Machine-learning estimates, not calculations

According to ML-predicted r²SCAN+rVV10, rhombohedral AlF3(10-14)/cubic KTaO3(110) has a work of separation W_sep of 1.51 J/m2. According to ML-predicted r²SCAN+rVV10, bcc Li(100)/B2 ErMg(100) has a work of separation W_sep of 1.43 J/m2. According to ML-predicted r²SCAN+rVV10, cubic LaB6(111)/cubic Fe(111) has a work of separation W_sep of 2.64 J/m2. At the ML-predicted r²SCAN+rVV10 level, the Ga2O3(0001) (corundum type)–Y(0001) interface (remark: this method failed a lab check: a work of adhesion's change between two substrates) shows a work of separation W_sep of 3.01 J/m2. At the ML-predicted r²SCAN+rVV10 level, cubic HfN(100)/orthorhombic Pd3B(110) shows a work of separation W_sep of 2.94 J/m2. At the ML-predicted r²SCAN+rVV10 level, the FeSi-type RhSi(001)–La(001) interface (remark: this method has passed no lab check, and failed one on pairs that react) shows a work of separation W_sep of 2.93 J/m2. According to ML-predicted r²SCAN+rVV10, monoclinic Pt3Si(10-1)/spinel Mg2GeO4(110) (remark: this method failed a lab check: work of separation) has a work of separation W_sep of 2.03 J/m2. According to ML-predicted r²SCAN+rVV10, Pnma Ir2Si(010) on C2/c GdNbO4(010) (remark: this method failed a lab check: work of separation) has a work of separation W_sep of 1.11 J/m2. At the ML-predicted r²SCAN+rVV10 level, hexagonal PtSb(10-10)/orthorhombic OsAs2(010) (remark: this method failed a lab check: work of separation) shows a work of separation W_sep of 1.86 J/m2. At the ML-predicted r²SCAN+rVV10 level, tetragonal TiH2(112)/orthorhombic Hf3AlN(021) shows a work of separation W_sep of 2.47 J/m2. At the ML-predicted r²SCAN+rVV10 level, tetragonal Ca4Sb2O(001)/orthorhombic GaO2H(100) shows a work of separation W_sep of 0.91 J/m2. At the ML-predicted r²SCAN+rVV10 level, hexagonal ScB2(0001)/tetragonal TaO2(101) shows a work of separation W_sep of 3.07 J/m2. At the ML-predicted r²SCAN+rVV10 level, cubic YPt3(110)/tetragonal HgCdTe2(100) [zincblende (110)] (remark: this method failed a lab check: work of separation) shows a work of separation W_sep of 2 J/m2. According to ML-predicted r²SCAN+rVV10, cubic Ar(110)/orthorhombic MgSiN2(010) has a work of separation W_sep of 0.16 J/m2. At the ML-predicted r²SCAN+rVV10 level, tetragonal V5Si3(101)/tetragonal Hf2Ge(112) shows a work of separation W_sep of 4.17 J/m2. According to ML-predicted r²SCAN+rVV10, FeB-type ZrGe(010)/rock-salt TbN(100) (remark: this method failed a lab check: work of separation) has a work of separation W_sep of 1.92 J/m2. According to ML-predicted r²SCAN+rVV10, the N-terminated antiperovskite-type Ti3AlN(111)–Pd(001) interface (remark: this method has passed no lab check, and failed one on pairs that react) has a work of separation W_sep of 3.96 J/m2. At the ML-predicted r²SCAN+rVV10 level, monoclinic ZrTe3(10-1)/cubic BP(110) (remark: this method failed a lab check: work of separation) shows a work of separation W_sep of 0.69 J/m2. At the ML-predicted r²SCAN+rVV10 level, orthorhombic Ca3SiO(001)/fluorite CaF2(110) shows a work of separation W_sep of 1.26 J/m2. According to ML-predicted r²SCAN+rVV10, Fm-3m Ag(100) on P2/c ScTaO4(110) (remark: this method failed a lab check: work of separation) has a work of separation W_sep of 0.68 J/m2. At the ML-predicted r²SCAN+rVV10 level, P2/c LuTaO4(11-1) on Pmn21 Ag3PS4(100) shows a work of separation W_sep of 0.59 J/m2. At the ML-predicted r²SCAN+rVV10 level, tetragonal AgYTe2(100)/hexagonal WSe2(0001) shows a work of separation W_sep of 0.2 J/m2. At the ML-predicted r²SCAN+rVV10 level, Fm-3m LaMg3(100) on Fm-3m NbC(100) shows a work of separation W_sep of 1.79 J/m2. At the ML-predicted r²SCAN+rVV10 level, cubic YP(100)/cubic FeCo(110) shows a work of separation W_sep of 2.38 J/m2. At the ML-predicted r²SCAN+rVV10 level, hexagonal Sr(10-11)/bcc Nb(110) shows a work of separation W_sep of 1.67 J/m2. According to ML-predicted r²SCAN+rVV10, monoclinic Ir4Si5(001)/orthorhombic AlGaN2(010) [wurtzite (10-10)] (remark: this method failed a lab check: work of separation) has a work of separation W_sep of 3.17 J/m2. According to ML-predicted r²SCAN+rVV10, orthorhombic Sr2Nb2O7(010)/orthorhombic BaMgF4(010) has a work of separation W_sep of 1.07 J/m2. At the ML-predicted r²SCAN+rVV10 level, the scheelite-type BaWO4(001)–Pd(001) interface (remark: this method failed a lab check: a work of adhesion's change between two substrates) shows a work of separation W_sep of 0.77 J/m2. According to ML-predicted r²SCAN+rVV10, kagome CoSn(10-10)/fcc Cu(111) has a work of separation W_sep of 2.73 J/m2. At the ML-predicted r²SCAN+rVV10 level, CsCl-type TmTl(110)/tetragonal Zr3Si(100) shows a work of separation W_sep of 2.55 J/m2. At the ML-predicted r²SCAN+rVV10 level, tetragonal Ta2Ni(101)/hexagonal VB2(10-11) shows a work of separation W_sep of 4.77 J/m2. According to ML-predicted r²SCAN+rVV10, monoclinic CuAl(001)/cubic SrTl(111) has a work of separation W_sep of 1.94 J/m2.